# Surrogate-model predictions for known or invented materials (not calculations)

Crystal	Space group	Theory	Result
Al1 Cu5 Pt1 Zn9	I4/mmm, #139	ML-DFT (r2SCAN)	ρ × λ (worst axis) 16.3 ×10⁻¹⁶ Ω m²
Ge3 In7	I4̄m2, #119	ML-DFT (r2SCAN)	imaginary part of the dielectric constant at a wavelength of 633 nm 29.9